Learned estimates of DFT results for materials that may not exist.

[ML-r²SCAN with HSE06 band edges] AuPb2 in contact with diamond(111) (remark: this method failed a lab check): φBn = 4.0 eV
[ML-r²SCAN] FeNi2Pd3 (Cmmm): estimated band-gap energy = 0.0 eV
[ML-r²SCAN] La2N6Ti3 (#36): formation energy from the elements = -1.7 eV/atom
[ML-r²SCAN] Ge3N4 (P31c): average linear thermal expansivity at T = 300 K = 2 ×10⁻⁶ K⁻¹
[ML-r²SCAN] La (lanthanum) (#194), dilute Si impurity: enthalpy of solution from the pure element = -1.0 eV
[ML-HSE06 + SOC] In0.375Ga0.625As/ZnS0.3125Te0.6875 on InP(001) (remark: this method failed a lab check): conduction band step from In0.375Ga0.625As to ZnS0.3125Te0.6875 = 0.9 eV
[ML-HSE06 on a learned potential's paths] BaTa2O6 (barium metatantalate) (#9), interstitial oxygen diffusion, ion charge: -2, path: the easiest: migration energy = 1.1 eV
[ML-r²SCAN] Ba2CuSiTe5V3 (#2): estimated band-gap energy = 0.3 eV
[ML-r²SCAN] AgO12P2PaSr2 (#147): hole effective mass mp* = 5 m0
[an ML model of a dielectric-dependent hybrid + SOC] Y0.5Bi0.5Al0.25In0.75O3/KNbO3 interface on a (001) SrTiO3 substrate (remark: this method failed a lab check): conduction band step from Y0.5Bi0.5Al0.25In0.75O3 to KNbO3 = -2.1 eV
[ML-r²SCAN+rVV10 with HSE06 band edges] CdInSbTe (R3m), Si on Sb's site, in the growth that favours it most (remark: further charges may be stable): defect formation enthalpy with the Fermi energy at midgap = 0.8 eV
[ML-r²SCAN with HSE06 band edges] BBeGaO4 (#31), silicon atom occupying a boron lattice site (Si_B) (remark: further charges may be stable): ε(0/-1) − Ev = 5.6 eV
[ML-r²SCAN+rVV10] HgK2Po (#225): hole effective mass mp* = 0.8 m0
[ML-r²SCAN+rVV10] ordered Ga0.5Al0.5Sb (#85): formation energy from the elements = -0.1 eV/atom
[ML-r²SCAN+rVV10] Ge2K2Se3 (#12): hole effective mass mp* = 0.7 m0
[ML-r²SCAN] As6In2NbTa2 (#155): modulus of rigidity = 38 GPa